Surrogate-model predictions

Formula, Symmetry, Case, Functional, Result
hexagonal GeO2, -, vanadium interstitial complexed with N substituting for O, estimated hybrid DFT (HSE06), binding energy (positive if they attract) (between neutral defects) 2.96 eV
α-quartz SiO2, P3221, Mg on Si's site next to interstitial Cu, ML-predicted hybrid DFT (HSE06), binding energy (positive if they attract) (Fermi level at mid-gap) 2.9 eV
theta-Al2O3, -, vacancy on the Al sublattice complexed with Zn substituting for Al (V_Al–Zn_Al), ML-estimated hybrid DFT (HSE06), binding energy (positive if they attract) (Zn_Al(-1) + v_Al(-1) → Zn_Al–v_Al(-2)) -0.33 eV
AlAs, -, Cr interstitial complexed with a vacancy on the As sublattice (Cr_i–V_As), ML-predicted hybrid DFT (HSE06), binding energy (positive if they attract) (Fermi level at mid-gap) 1.41 eV
wurtzite GaN, P63mc, Li on Ga's site next to interstitial O, ML-predicted hybrid DFT (HSE06), binding energy (positive if they attract) (Li_Ga(-1) + O_i(0) → Li_Ga–O_i(-1)) 1.49 eV
ferroelectric orthorhombic HfO2, -, Cu interstitial complexed with P substituting for Hf (Cu_i–P_Hf), ML-estimated hybrid DFT (HSE06), binding energy (positive if they attract) (Fermi level at the host's own trapped hole's level) 0.75 eV
monoclinic ZrO2, P2_1/c, Cu interstitial complexed with Ga substituting for O (Cu_i–Ga_O), ML-hybrid DFT (HSE06), binding energy (positive if they attract) (Ga_O(+3) + Cu_i(+1) → Ga_O–Cu_i(+4)) 0.18 eV
4H-SiC, -, Li interstitial complexed with a H interstitial (Li_i–H_i), ML-hybrid DFT (HSE06), binding energy (positive if they attract) (between neutral defects) 3.14 eV
hexagonal La2O3, P-3m1, Ti substituting for La complexed with Fe substituting for La (Ti_La–Fe_La), surrogate hybrid DFT (HSE06), binding energy (positive if they attract) (Fe_La(+2) + Ti_La(+1) → Fe_La–Ti_La(+3)) 0.17 eV
2H-MoS2, -, Ta substituting for Mo complexed with Be substituting for Mo (Ta_Mo–Be_Mo), ML-predicted hybrid DFT (HSE06), binding energy (positive if they attract) (Be_Mo(-1) + Ta_Mo(-1) → Be_Mo–Ta_Mo(-2)) -0.23 eV
ZnO, -, Na substituting for Zn complexed with Ge substituting for Zn (Na_Zn–Ge_Zn), estimated hybrid DFT (HSE06), binding energy (positive if they attract) (between neutral defects) 3.42 eV
zinc blende SiGe, -, "P substituting for Ge complexed with Bi substituting for Si (P_Ge–Bi_Si), an ordered alloy", surrogate hybrid DFT (HSE06), binding energy (positive if they attract) (between neutral defects) 1.07 eV
ceria (CeO2), Fm-3m, Al on Ce's site next to interstitial C, ML-estimated hybrid DFT (HSE06), binding energy (positive if they attract) (Al_Ce(-1) + C_i(0) → Al_Ce–C_i(-1)) 1.61 eV
2H-WS2, P6_3/mmc, Ni interstitial complexed with B substituting for W (Ni_i–B_W), surrogate hybrid DFT (HSE06), binding energy (positive if they attract) (B_W(-1) + Ni_i(+1) → B_W–Ni_i(0)) 1.17 eV
bixbyite In2O3, Ia-3, C on O's site next to Ta on In's site, surrogate hybrid DFT (HSE06), binding energy (positive if they attract) (C_O(+2) + Ta_In(+2) → C_O–Ta_In(+4)) -1.26 eV
CuAu-I ordered InGaAs2, P-4m2, "Fe on Ga's site next to interstitial vanadium (V, which isn't a vacancy), an ordered alloy", surrogate hybrid DFT (HSE06), binding energy (positive if they attract) (between neutral defects) 1.12 eV